These notes report only estimates from a machine-learned model of what the named methods would give, not calculations or measurements. Some random noise has been added.

Q: What is the ML-predicted HSE06 pair binding energy (energy of the isolated neutral defects minus that of the neutral pair) for a defect pair in monoclinic HfO2 with the S_O substitutional defect next to the B_Hf substitutional defect? A: 1.31 eV.
In the case of a single vanadium interstitial as a nearest neighbour of a single As atom replacing N in bulk hexagonal BN, the complex binding energy (sum of the two neutral formation energies minus that of the neutral pair) from ML-predicted HSE06 is about 0.6 eV.
Using ML-predicted HSE06, we find that the complex binding energy (sum of the two neutral formation energies minus that of the neutral pair) for one W atom in place of a host Ge atom and interstitial Au in adjacent positions in the SiGe (F-43m) lattice is 1.4 eV.
For a substitutional As atom at an interface site in the Hf5Si3/Si(111) stack (remark: an idealized interface), we find the ML-predicted r2SCAN interfacial segregation energy to be -1.0 eV.
Evaluating the binding energy for the Co-on-Si substitution next to a vacancy on the Si sublattice in HfSiO4 (remark: all defects neutral) with ML-predicted HSE06 gives -0.06 eV.
We report the ML-predicted r2SCAN interfacial segregation energy for C occupying one Ge site at the Pd/Ge(001) interface (remark: an idealized interface) as -0.49 eV.
For a system consisting of cubic BN containing one Ba atom in place of a host B atom and one Zn atom in place of a host B atom as nearest neighbours (remark: all defects neutral), the ML-predicted HSE06 binding energy is 1.0 eV.
We report the ML-predicted HSE06 defect binding energy (pair and separate parts all uncharged, positive means bound) for a single Au atom replacing Mg directly beside the O monovacancy in MgO as 6.5 eV.
